{"compound": "(20-21) AuCu6Ge surface", "space_group": "P-6m2, no. 187", "method": "ML-RPBE", "DFT-RPBE adsorption energy E_ads of H [eV]": -0.15}
{"compound": "(31-2) Bi3Ir surface", "space_group": "P2_1/c, no. 14", "method": "ML-RPBE", "DFT-RPBE adsorption energy E_ads of S [eV]": -0.41}
{"compound": "Ir2Mo3Se7S", "space_group": "Cm", "system": "(11-1) surface", "method": "an ML model of the study of adsorption in HSE06 (starting from r2SCAN+rVV10's structures)", "HSE06-calculated sulfur adsorption energy ΔE_S [eV]": -0.57}
{"compound": "(001) CrSiTe surface", "space_group": "Pbca, no. 61", "method": "ML-RPBE", "DFT-RPBE adsorption energy E_ads of H [eV]": 0.23}
{"compound": "(110) VMgC2 surface", "space_group": "C222_1, no. 20", "method": "ML-RPBE", "DFT-RPBE adsorption energy E_ads of H [eV]": -0.66}
{"compound": "(011) HgTm2 surface", "space_group": "Amm2, no. 38", "method": "ML-RPBE", "DFT-RPBE adsorption energy E_ads of H [eV]": -0.90}
{"compound": "(100) Cu3MgY4 surface", "space_group": "Pc, no. 7", "method": "ML-RPBE", "OOH adsorption energy (RPBE) [eV]": 1.37}
{"compound": "SrNb7O9", "space_group": "P4/mmm", "system": "(001) surface", "method": "ML-RPBE", "DFT-RPBE adsorption energy E_ads of O [eV]": -0.19}
{"compound": "(10-10) ZrSb3TeSe4 surface", "space_group": "P-6m2, no. 187", "method": "an ML model of the study of adsorption in HSE06 (starting from r2SCAN's structures)", "HSE06-calculated hydrogen adsorption energy ΔE_H [eV]": -0.09}
{"compound": "Fe9ZnIr2", "space_group": "P4/mmm", "system": "(113) surface", "method": "an ML model of the study of adsorption in HSE06 (starting from r2SCAN's structures)", "ΔE_ads(OH) at the HSE06 level [eV]": -0.81}
{"compound": "(010) Pt4Zn4K4B3SiAs4 surface", "space_group": "C2, no. 5", "method": "an ML model of the study of adsorption in HSE06+D4 (starting from r2SCAN's structures)", "ΔE_C* (HSE06+D4) [eV]": 4.08}
{"compound": "(0001) V2Ta surface", "space_group": "P6_222, no. 180", "method": "ML-DFT (r2SCAN)", "energy of hydrogen adsorption with the regularized-restored SCAN (r²SCAN) functional [eV]": -1.18}
{"compound": "(101) Ni6VMg surface", "space_group": "P4/mmm, no. 123", "method": "an ML model of the study of adsorption in HSE06 (starting from r2SCAN+D4's structures)", "ΔE_ads(CO) at the HSE06 level [eV]": -2.46}
{"compound": "(110) Nb7TiGe4Si4As8 surface", "space_group": "P4mm, no. 99", "method": "ML-RPBE", "DFT-RPBE adsorption energy E_ads of N [eV]": -0.63}
{"compound": "PtIn2Te5", "space_group": "P-3m1", "system": "(0001) surface", "method": "ML-DFT (r2SCAN)", "energy of hydrogen adsorption with the regularized-restored SCAN (r²SCAN) functional [eV]": 0.61}
{"compound": "ZrAgH", "space_group": "P4/nmm", "system": "(001) surface", "method": "ML-DFT (r2SCAN)", "DFT-r2SCAN HCOO adsorption energy [eV]": -2.03}
{"compound": "(101) CuPdVP2 surface", "space_group": "Pnma, no. 62", "method": "an ML model of the study of adsorption in HSE06 (starting from r2SCAN's structures)", "HSE06-calculated hydrogen adsorption energy ΔE_H [eV]": -0.34}
{"compound": "Cu2Ge", "space_group": "Pnma", "system": "(001) surface", "method": "ML-DFT (r2SCAN)", "energy of nitrogen adsorption with the regularized-restored SCAN (r²SCAN) functional [eV]": 1.15}
{"compound": "Y3TiN4", "space_group": "Cmmm", "system": "(131) surface", "method": "ML-RPBE", "DFT-RPBE adsorption energy E_ads of O [eV]": -0.51}
{"compound": "HfTiZn2", "space_group": "P4/mmm", "system": "(001) surface", "method": "ML-DFT (r2SCAN)", "energy of carbon adsorption with the regularized-restored SCAN (r²SCAN) functional [eV]": -0.11}
{"compound": "(201) AlGaZn5Ni surface", "space_group": "P4/mmm, no. 123", "method": "an ML model of the study of adsorption in HSE06+D4 (starting from r2SCAN+rVV10's structures)", "ΔE_H* (HSE06+D4) [eV]": -0.18}
{"compound": "(11-20) ZrScSeS surface", "space_group": "R3m, no. 160", "method": "ML-DFT (r2SCAN)", "energy of fluorine adsorption with the regularized-restored SCAN (r²SCAN) functional [eV]": -2.87}
{"compound": "(111) Pd7Ca surface", "space_group": "Fm-3m, no. 225", "method": "ML-DFT (r2SCAN)", "DFT-r2SCAN CO adsorption energy [eV]": -2.34}
{"compound": "(111) Ag5MgLa4 surface", "space_group": "P4/mmm, no. 123", "method": "ML-DFT (r2SCAN)", "energy of oxygen adsorption with the regularized-restored SCAN (r²SCAN) functional [eV]": -2.88}